HgW6O18 (space group Pmc21) by ML-HSE06 → predicted VBM–CBM gap 0.67 eV
RbCu₄Te₃ (space group P4/mmm) by ML-PBEsol → formation enthalpy -0.23 eV atom⁻¹
amorphous S-Si-Te (21 at.% Si and 16 at.% Te, balance S) by ML-r2SCAN+rVV10 (remark: a learned potential made the glass) → elastic modulus (E) 12.8 GPa
aluminum nitride (space group P6₃mc), Ti_Al by ML-DD-RSH-CAM (remark: further charges may be stable) → (0/+1) thermodynamic transition level above the valence band edge 4.13 eV
BaNbNO₆ (space group P3̄1c), Va_Ba by ML-HSE06 (remark: further charges may be stable) → acceptor ionization energy (-1/0) 0.92 eV
Rb₂Na₂TeS (space group P4mm) by ML-HSE06 → predicted VBM–CBM gap 2.96 eV
Ca₅Zn₂In (space group Cccm) by ML-r²SCAN → formation enthalpy -0.28 eV atom⁻¹
Zn2MgIrO6 (space group C2/m) by ML-r2SCAN+U → bulk elastic modulus 145 GPa
In0.5Al0.5P/In0.5Al0.5As0.5Sb0.5 on In0.75Al0.25As(001) by ML-HSE06 with spin–orbit coupling (remark: this method failed a lab check) → CBO (second layer relative to the first layer) 0.20 eV
Nb₆Al₇ (space group R3̄m) by ML-r²SCAN → ħω_p 3.11 eV
NaPaSb₂ (space group R3̄m) by ML-HSE06 → predicted VBM–CBM gap 1.20 eV
ScRh3Sb (space group I4mm), (001) surface by an ML model of the study of adsorption in HSE06+D4 (starting from r2SCAN's structures) → E_ads(H) from HSE06+D4 -1.06 eV